# Machine-learning estimates for possibly hypothetical materials

At the ML-r²SCAN+U level, AlF5O2Zn (P3121) (remark: without LO-TO splitting) shows an ω_max(Γ) of 1472 1/cm.

According to ML-r²SCANh, Cs2F5NbO (I4mm) (remark: without LO-TO splitting) has an ω_max(Γ) of 927 1/cm.

According to ML-r²SCAN, sodium electro-sodalite (Al3Na4O12Si3) (remark: without LO-TO splitting) has an ω_max(Γ) of 1090 1/cm.

According to ML-r²SCAN+rVV10, O20SbV7 (P1) (remark: without LO-TO splitting) has an ω_max(Γ) of 1063 1/cm.

At the ML-r²SCAN level, intermetallic SrCa4Zn5 (P4/mmm) (remark: without LO-TO splitting) shows an ω_max(Γ) of 193 1/cm.

At the ML-r²SCAN level, Zr2PdP2 (zirconium palladium phosphide) (P63/mmc) (remark: without LO-TO splitting) shows an ω_max(Γ) of 385 1/cm.

At the ML-r²SCAN level, AgZnInSe3 (silver zinc indium selenide) (C2221) (remark: without LO-TO splitting) shows an ω_max(Γ) of 229 1/cm.

According to ML-r²SCAN, CaLi2MgO8P2 (P-3) (remark: without LO-TO splitting) has an ω_max(Γ) of 1128 1/cm.

According to ML-r²SCAN, In5P3S3 (Pmm2) (remark: without LO-TO splitting) has an ω_max(Γ) of 371 1/cm.

According to ML-HSE06, MgWO4 (P2/c) (remark: without LO-TO splitting) has an ω_max(Γ) of 938 1/cm.

According to ML-r²SCANh, Lu2W2O9 (lutetium tungsten oxide) (C2) (remark: without LO-TO splitting) has an ω_max(Γ) of 937 1/cm.

At the ML-r²SCAN+rVV10 level, Hg3ZnSe4 (mercury zinc selenide) (P2/m) (remark: without LO-TO splitting) shows an ω_max(Γ) of 218 1/cm.

At the ML-r²SCAN level, IrNaO6Si2 (P21/c) (remark: without LO-TO splitting) shows an ω_max(Γ) of 1088 1/cm.

At the ML-r²SCAN+rVV10 level, Ba4Co3Mg2O30Sr6W5 (Pc) (remark: without LO-TO splitting) shows an ω_max(Γ) of 849 1/cm.

At the ML-r²SCAN+rVV10 level, Sn4Sb (C2/m) (remark: without LO-TO splitting) shows an ω_max(Γ) of 151 1/cm.

At the ML-r²SCAN+rVV10 level, F6GeIr (C2/m) (remark: without LO-TO splitting) shows an ω_max(Γ) of 667 1/cm.